BaLaCuS3 (Pnma), at 300 K by ML-r2SCAN+rVV10 -> lattice thermal conductivity along the c axis 1.52 W/m-K
BaCoNbIr$_2$ (I$\bar{4}$m2, No. 119) by ML-r2SCAN -> longitudinal sound velocity v$_L$ 3.92 km s⁻¹
Cd4Te3S (Pmn21) by ML-r2SCAN+rVV10 and r2SCAN -> maximum piezoelectric energy-harvesting figure of merit (FOM) 0.57 GPa
SeS (P42/mmc), interstitial H by ML-r2SCAN with HSE06 band edges (remark: further charges may be stable) -> donor ionization energy (0/+) 1.18 eV